Values estimated by a neural network (not first-principles results).

Within ML-r2SCAN+rVV10 with HSE06 band edges, R-3m GeSb2Te4(0001) on Pm-3m BaSnO3(110) is found to have a VBO (GeSb$_2$Te$_4$ relative to BaSnO$_3$) of 2.65 eV.
Within ML-GGA-PBEsol, the (11$\bar{1}$) surface plane of Y$_2$Zr$_2$O$_7$ (yttrium zirconate) in C2/m is found to have an ionization potential (IP) of 6.30 eV.
Sb$_6$Te$_3$As$_2$S$_9$ in Pc was studied in ML-r2SCAN+rVV10, where its shear modulus equals 12.8 GPa.
Within ML-r2SCAN+rVV10, SrSc3Sb2I3O9 in I-4m2 is found to have an incompressibility of 69 GPa.